Predictions of a model fitted to DFT for known or invented materials (not first-principles results).

At the ML-r2SCAN with hybrid band edges level, amorphous Lu0.8Ti0.2O1.6 on InAs (remark: a learned potential made the glass; this method failed a lab check) shows a CBO (Lu0.8Ti0.2O1.6 relative to InAs) of 3.1 eV. According to ML-r2SCAN with hybrid band edges, a-Ti0.6Lu0.4O1.8/GaN (remark: a learned potential made the glass; this method failed a lab check) has a CBO (Ti0.6Lu0.4O1.8 relative to GaN) of 0.9 eV. At the ML-r2SCAN with hybrid band edges level, a-B0.7Ta0.3O1.8/4H-SiC (remark: a learned potential made the glass; this method failed a lab check) shows a CBO (B0.7Ta0.3O1.8 relative to 4H-SiC) of 1.2 eV. According to ML-r2SCAN with hybrid band edges, amorphous HfSiO4 on Si (remark: a learned potential made the glass; this method failed a lab check) has a CBO (HfSiO4 relative to Si) of 2.0 eV. According to ML-r2SCAN with hybrid band edges, a-Ga0.8N0.2O1.5/4H-SiC (remark: a learned potential made the glass; this method failed a lab check) has a CBO (Ga0.8N0.2O1.5 relative to 4H-SiC) of -0.7 eV. According to ML-r2SCAN with hybrid band edges, a-Ti0.7B0.3O1.59N0.18/GaN (remark: a learned potential made the glass; this method failed a lab check) has a CBO (Ti0.7B0.3O1.59N0.18 relative to GaN) of 0.8 eV. At the ML-r2SCAN with hybrid band edges level, a-Zn0.6Y0.4O0.73N0.31/Si3Ge (remark: a learned potential made the glass; this method failed a lab check) shows a CBO (Zn0.6Y0.4O0.73N0.31 relative to Si3Ge) of 0.3 eV. According to ML-r2SCAN with hybrid band edges, a-Ti0.5Y0.5O1.07N0.46/single-layer WS2 (remark: a learned potential made the glass; this method failed a lab check) has a CBO (Ti0.5Y0.5O1.07N0.46 relative to WS2) of 1.7 eV. At the ML-r2SCAN with hybrid band edges level, a-Sc0.5Ti0.5O1.07N0.46/single-layer WSe2 (remark: a learned potential made the glass; this method failed a lab check) shows a CBO (Sc0.5Ti0.5O1.07N0.46 relative to WSe2) of 0.5 eV. At the ML-r2SCAN with hybrid band edges level, amorphous Hf0.6Sc0.4O1.31P0.33 on 4H-SiC (remark: a learned potential made the glass; this method failed a lab check) shows a CBO (Hf0.6Sc0.4O1.31P0.33 relative to 4H-SiC) of 0.3 eV. According to ML-r2SCAN with hybrid band edges, a-Si0.7Mg0.3O1.03N0.44/SiGe (remark: a learned potential made the glass; this method failed a lab check) has a CBO (Si0.7Mg0.3O1.03N0.44 relative to SiGe) of 2.6 eV. At the ML-r2SCAN with hybrid band edges level, a-HfO1.71P0.19/GaN (remark: a learned potential made the glass; this method failed a lab check) shows a CBO (Hf1O1.71P0.19 relative to GaN) of 1.9 eV. According to ML-r2SCAN with hybrid band edges, a-Be0.9Ti0.1O1.1/single-layer MoS2 (remark: a learned potential made the glass; this method failed a lab check) has a CBO (Be0.9Ti0.1O1.1 relative to MoS2) of 2.7 eV. According to ML-r2SCAN with hybrid band edges, a-Lu0.8Si0.2O0.64P0.64/GaN (remark: a learned potential made the glass; this method failed a lab check) has a CBO (Lu0.8Si0.2O0.64P0.64 relative to GaN) of 1.0 eV. According to ML-r2SCAN with hybrid band edges, a-B0.9Ca0.1O1.45/4H-SiC (remark: a learned potential made the glass; this method failed a lab check) has a CBO (B0.9Ca0.1O1.45 relative to 4H-SiC) of 3.1 eV. According to ML-r2SCAN with hybrid band edges, a-Al2Mg2O5/single-layer WS2 (remark: a learned potential made the glass; this method failed a lab check) has a CBO (Al2Mg2O5 relative to WS2) of 2.5 eV. At the ML-r2SCAN with hybrid band edges level, a-Al0.8B0.2O1.29N0.14/4H-SiC (remark: a learned potential made the glass; this method failed a lab check) shows a CBO (Al0.8B0.2O1.29N0.14 relative to 4H-SiC) of 1.2 eV. At the ML-r2SCAN with hybrid band edges level, amorphous Y0.8Ca0.2O1.4 on GaN (remark: a learned potential made the glass; this method failed a lab check) shows a CBO (Y0.8Ca0.2O1.4 relative to GaN) of 1.4 eV. At the ML-r2SCAN with hybrid band edges level, amorphous Y0.7Ba0.3O1.35 on GaN (remark: a learned potential made the glass; this method failed a lab check) shows a CBO (Y0.7Ba0.3O1.35 relative to GaN) of 1.4 eV. At the ML-r2SCAN with hybrid band edges level, amorphous Hf0.7Lu0.3O1.85 on 4H-SiC (remark: a learned potential made the glass; this method failed a lab check) shows a CBO (Hf0.7Lu0.3O1.85 relative to 4H-SiC) of 0.7 eV. According to ML-r2SCAN with hybrid band edges, a-Mg0.9Lu0.1O1.05/4H-SiC (remark: a learned potential made the glass; this method failed a lab check) has a CBO (Mg0.9Lu0.1O1.05 relative to 4H-SiC) of -0.2 eV. At the ML-r2SCAN with hybrid band edges level, a-AlPO4/single-layer WS2 (remark: a learned potential made the glass; this method failed a lab check) shows a CBO (AlPO4 relative to WS2) of 2.5 eV. At the ML-r2SCAN with hybrid band edges level, a-Hf2Ho2O7/GaN (remark: a learned potential made the glass; this method failed a lab check; 4f levels left out) shows a CBO (Hf2Ho2O7 relative to GaN) of 1.7 eV. At the ML-r2SCAN with hybrid band edges level, a-Ge0.6B0.4O1.8/4H-SiC (remark: a learned potential made the glass; this method failed a lab check) shows a CBO (Ge0.6B0.4O1.8 relative to 4H-SiC) of 1.1 eV. At the ML-r2SCAN with hybrid band edges level, amorphous Zr0.6Sc0.4O1.8 on monolayer WSe2 (remark: a learned potential made the glass; this method failed a lab check) shows a CBO (Zr0.6Sc0.4O1.8 relative to WSe2) of 1.4 eV. According to ML-r2SCAN with hybrid band edges, a-Nd0.7Si0.3O1.65/4H-SiC (remark: a learned potential made the glass; this method failed a lab check; 4f levels left out) has a CBO (Nd0.7Si0.3O1.65 relative to 4H-SiC) of 1.0 eV. At the ML-r2SCAN with hybrid band edges level, a-YO0.91N0.39/GaN (remark: a learned potential made the glass; this method failed a lab check) shows a CBO (Y1O0.91N0.39 relative to GaN) of 0.7 eV. At the ML-r2SCAN with hybrid band edges level, a-Lu0.6Sr0.4O0.79N0.34/4H-SiC (remark: a learned potential made the glass; this method failed a lab check) shows a CBO (Lu0.6Sr0.4O0.79N0.34 relative to 4H-SiC) of -0.4 eV. According to ML-r2SCAN with hybrid band edges, a-Al0.6Ta0.4O1.63N0.18/single-layer MoS2 (remark: a learned potential made the glass; this method failed a lab check) has a CBO (Al0.6Ta0.4O1.63N0.18 relative to MoS2) of 1.5 eV. At the ML-r2SCAN with hybrid band edges level, a-Si0.9Al0.1O0.43N1.01/single-layer MoSe2 (remark: a learned potential made the glass; this method failed a lab check) shows a CBO (Si0.9Al0.1O0.43N1.01 relative to MoSe2) of 1.8 eV. At the ML-r2SCAN with hybrid band edges level, amorphous Hf0.6Si0.4O2 on SiGe3 (remark: a learned potential made the glass; this method failed a lab check) shows a CBO (Hf0.6Si0.4O2 relative to SiGe3) of 2.8 eV. According to ML-r2SCAN with hybrid band edges, a-Hf0.7Sm0.3O1.85/4H-SiC (remark: a learned potential made the glass; this method failed a lab check; 4f levels left out) has a CBO (Hf0.7Sm0.3O1.85 relative to 4H-SiC) of 0.6 eV.